SnO(001)/Ti5Si4(001) interface
functional: ML-r2SCAN+rVV10
remark: this method failed a lab check
interfacial work of separation: 1.32 J/m2

SrB2O4 (P21/c)
functional: ML-DFT (r2SCAN)
bulk modulus B_0: 130 GPa

β-Al0.5In0.25Ga1.25O3–β-AlInxGa1−xO3 (x = 0.5) heterointerface, coherently strained to (010)-oriented β-Ga2O3
functional: an ML model of a dielectric-dependent hybrid + spin-orbit coupling
remark: this method failed a lab check
valence band step from β-AlIn0.5Ga0.5O3 to β-Al0.5In0.25Ga1.25O3: 0.14 eV

Mg-Pd compound Mg2Pd (Pnma), (210)-oriented surface
functional: ML-BEEF-vdW, on RPBE's structures
energy of adsorption E_ad of chlorine at the BEEF-vdW level: -1.97 eV

Al2Ag2BF8 (P21/m)
functional: ML-r2SCAN+U
bulk modulus B_0: 43.3 GPa

V-Mo-Ru compound V8MoRu2 (C2/m)
functional: ML-DFT (r2SCAN)
predicted band gap E_g: 0.00 eV

Li2MgPb (Fm-3m), (100) surface
functional: ML-DFT (r2SCAN)
WF: 3.21 eV

SrS3 (P-421m)
functional: ML-DFT (r2SCAN)
remark: without LO-TO splitting
highest-frequency Γ mode without LO–TO splitting: 473 cm-1

ZnBeGe2As4 (I-4), Sn substituting for As
functional: ML-r2SCAN with HSE06 band edges
remark: further charges may be stable
(0/-) thermodynamic transition level above the valence band edge: 0.35 eV

In0.5Al0.4375Ga0.0625As–InAs1−xPx (x = 0.1875) heterointerface, coherently strained to (001)-oriented GaSb
functional: ML-HSE06 + spin-orbit coupling
remark: this method failed a lab check
valence band step from InAs0.8125P0.1875 to In0.5Al0.4375Ga0.0625As: -0.02 eV

Zn0.7Y0.3O0.7P0.3 in contact with 4H-SiC
functional: ML-r2SCAN with hybrid band edges
remark: a learned potential made the glass; this method failed a lab check
conduction band step from 4H-SiC to Zn0.7Y0.3O0.7P0.3: -0.80 eV

ordered Al0.4Ga0.6 (R-3m)
functional: ML-DFT (r2SCAN)
formation energy: 0.10 eV/atom

Ta3Te (tantalum telluride) (Pm-3n), (211)-oriented surface
functional: ML-DFT (r2SCAN)
γ_surf: 1.70 J/m2

YAgSe2 (yttrium silver selenide) (Imma)
functional: ML-DFT (r2SCAN)
m_h*: 0.44 m_e

KNi3(VO4)(V2O7) (P21/c)
functional: ML-hybrid DFT (HSE06)
predicted band gap E_g: 4.01 eV

amorphous SiO2/HfO2 interface modified by an oxide layer of 75 at.% Ti and 25 at.% P on a cation basis
functional: ML-DFT (r2SCAN)
remark: a learned potential made the glass; this method failed a lab check; the HfO2 is largely crystalline
gate threshold voltage shift: -0.207 V

Sr2ZnAs2 (Cmc21), (130) surface, from the bulk band edges
functional: ML-hybrid DFT (HSE06)
valence band maximum below the vacuum level: 3.27 eV

Hf2Pt2AlSb (I-42d)
functional: ML-DFT (r2SCAN)
m_h*: 1.06 m_e

Hf2ZnN (hafnium zinc nitride) (P63/mmc), neutral Hf vacancy defect, Hf-rich conditions
functional: ML-DFT (r2SCAN)
E_f: 3.10 eV

Sr (C2/m), dilute Pt solute
functional: ML-r2SCAN+rVV10
solution energy relative to the elemental solute: -1.22 eV

non-crystalline Ba0.48Si0.43Ti0.09O1.387N0.089
functional: ML-DFT (r2SCAN)
remark: a learned potential made the glass
predicted E_g including tail states: 3.33 eV

InxGa1−xAs (x = 0.6875)–In0.9375Ga0.0625As0.625P0.375 heterointerface, coherently strained to (001)-oriented InP
functional: ML-HSE06 + spin-orbit coupling
remark: this method failed a lab check
valence band step from In0.9375Ga0.0625As0.625P0.375 to In0.6875Ga0.3125As: 0.12 eV

LiBiUS4 (lithium bismuth uranium sulfide) (Imma)
functional: ML-r2SCAN+rVV10
average electron effective mass: 8.3 m_e

ordered Ga0.25Al1.75O3 (R-3), H interstitial, defect formation energy minimized over growth conditions
functional: ML-r2SCAN with HSE06 band edges
remark: further charges may be stable
defect formation enthalpy with the Fermi energy at midgap: 2.01 eV

Cd in Pt at 600 K
functional: ML-DFT (r2SCAN)
grain boundary segregation free energy: -0.20 eV

Cu3VS4(100)/hexagonal Si3N4(10-10) heterostructure
functional: ML-r2SCAN+rVV10 with HSE06 band edges
valence band step from Si3N4 to Cu3VS4: 0.53 eV

ordered In0.75Ga0.25Sb (P-43m), Au interstitial
functional: an ML model of the study of a defect (r2SCAN+rVV10, against HSE06's band edges)
remark: further charges may be stable
ΔH_f of the defect at E_F = E_VBM + E_g/2 in its most favorable growth limit: 1.07 eV

ordered CdTe0.75Se0.25 (R3m), N substituting for Se
functional: ML-r2SCAN+rVV10 with HSE06 band edges
remark: further charges may be stable
(0/-) thermodynamic transition level above the valence band edge: 0.05 eV

Ta(110) on BaO-ended BaSnO3(001) (cubic perovskite structure)
functional: ML-r2SCAN+rVV10 with HSE06 band edges
n-type SBH: -0.74 eV

Ge2TeO (P21/m)
functional: ML-r2SCAN+rVV10
shear modulus: 18.4 GPa

Mg-Ni-Li compound Mg3NiLi2 (Cmmm)
functional: ML-DFT (r2SCAN)
formation energy: -0.03 eV/atom

Pt6Ag4Tc2Ga4Zn (I4/mmm)
functional: ML-DFT (r2SCAN)
plasma frequency ω_p: 4.31 eV